Estimated by a model fitted to DFT

When a single Ti atom replacing C immediately neighbouring one F atom in place of a host C atom in 4H-SiC is calculated with ML-predicted HSE06, the pair binding energy at total charge 0 is 1.74 eV.
We ran surrogate HSE06 on the Si vacancy next to a Na_i interstitial in diamond cubic Si in Fd-3m and found that its pair binding energy (v_Si(0) + Na_i(+1) → v_Si–Na_i(+1)) is 0.53 eV.
When Sn in place of one Hf atom beside substitutional Cu on the Hf sublattice in monoclinic HfO2 is calculated with ML-HSE06 (remark: shallow levels aren't counted), the -3/-5 level, VBM-referenced is 4.99 eV.
We ran estimated HSE06 on F on O's site next to interstitial K in α-quartz SiO2 (remark: shallow levels aren't counted) and found that its transition level above valence band (0/-2) is 7.47 eV.
We ran surrogate HSE06 on an extra Al atom between lattice sites as a nearest neighbour of Be on the Al sublattice in zinc-blende AlAs (remark: shallow levels aren't counted) and found that its transition level below conduction band (+2/0) is 0.73 eV.
We ran surrogate HSE06 on substitutional Se on the O sublattice beside F replacing an O atom in Hf0.5Zr0.5O2 in hafnia's polar orthorhombic form, with Hf and Zr in alternate (001) planes and found that its binding energy (positive if they attract) (between neutral defects) is 0.31 eV.
We ran surrogate HSE06 on the 1NN complex of Ca substituting for Al with O occupying one Al site in α-Al2O3 (remark: shallow levels aren't counted) and found that its thermodynamic -4/-5 level above the valence band is 7.32 eV.
When Ca on B's site next to interstitial Cl in h-BN is calculated with ML-estimated HSE06 (remark: shallow levels aren't counted), the +1/0 level below the conduction band minimum is 4.38 eV.
We ran ML-HSE06 on a nearest-neighbor pair of zirconium replacing a gallium atom and lithium on the gallium site in wurtzite GaN and found that its binding energy in the neutral charge state is 3.34 eV.
We ran ML-predicted r2SCAN on interstitial Ta diffusion in GaAs in F-43m (zinc-blende, charge +2) and found that its migration barrier is 1.84 eV.
We ran ML-estimated HSE06 on a V_Ge vacancy beside a Nb_Ge substitution in rutile GeO2 and found that its charge-conserving binding energy for Nb_Ge(+1) + v_Ge(-1) → Nb_Ge–v_Ge(0) is 1.58 eV.
We ran surrogate HSE06 on a nearest-neighbor pair of a C atom at an interstitial site and Y at a Zr site in monoclinic ZrO2 and found that its charge-neutral pair binding energy is 3.11 eV.